Throughout this document, values are a machine-learned model's estimates of what the named functional would produce, not calculations or measurements. Some random noise has been added.

The value we adopt for the ML-estimated HSE06 association energy (energy released on pairing, with all species neutral) of substitutional O on the Se site and a single Li atom replacing Zn side by side in ZnSe (F-43m) is about 0.9 eV.
The entry for the 1NN complex of the Cl_O substitutional defect with a single Zn interstitial in rock-salt MgO records the ML-estimated HSE06 neutral-pair binding energy (positive when the pair is more stable than its separate neutral parts) as 0.2 eV.
As for substitutional Ru on the W site directly beside a single C interstitial in WSe2 (P63/mmc), the neutral complex binding energy with ML-estimated HSE06 comes out at 1.1 eV.
For a system consisting of one H atom adsorbed on the sheet with the S-on-Se substitution as its nearest neighbour in monolayer MoSe2, the ML-estimated HSE06 defect-pair binding energy (all species neutral, positive for attraction) is 0.7 eV.
For a system consisting of the 1NN complex of Re substituting for Si with Te on the O sublattice in ZrSiO4 (I41/amd), the ML-estimated HSE06 neutral complex binding energy is 1.9 eV.
Using ML-estimated HSE06, we find that the defect-defect binding energy for the 1NN complex of one N atom in an interstitial position with the N interstitial in HfZrO4 (remark: all defects neutral) is about 2.89 eV.
The pairing energy (isolated neutral defects minus neutral pair, positive if bound) that ML-estimated HSE06 assigns to one Sb atom in place of a host O atom directly beside the Nb_i defect in SiO2 is 4.4 eV.
With the ML-estimated HSE06 functional, the neutral complex binding energy for the Ti adatom in the first coordination shell of an extra vanadium atom on the monolayer in monolayer MoSe2 works out to 2.6 eV.
Here the neutral complex binding energy for the first-neighbour pair formed by the La-on-Si substitution and F on the C sublattice in 3C-SiC is given by ML-estimated HSE06 as 4.3 eV.
When Ti substituting for Si immediately neighbouring the Sb-on-O substitution in zircon, ZrSiO4 is treated with ML-estimated HSE06, the association energy (energy released on pairing, with all species neutral) is 0.6 eV.
The predicted pairwise binding energy for a pair of adjacent defects in In0.5Ga0.5As, with In and Ga in alternate (001) planes (the real alloy is mostly random) comprising a single H atom replacing As and an interstitial Pd atom (remark: all defects neutral), using ML-estimated HSE06, is 1.7 eV.
Modelling the 1NN complex of a single Pt atom replacing Si with the Se_C substitutional defect in 3C-SiC with ML-estimated HSE06, one finds that the neutral-pair binding energy is 2.9 eV.
Turning to Te occupying one F site and one W atom in an interstitial position side by side in CaF2 (Fm-3m), the ML-estimated HSE06 pair stabilization energy (energy saved by combining two neutral defects into a neutral complex) amounts to 5.0 eV.
